Approximate values from a learned model for real and hypothetical materials:

Calculations on AgIn<sub>5</sub>Zr<sub>6</sub> [Cmmm, orthorhombic] with ML-r2SCAN yield a Poisson ratio of 0.293.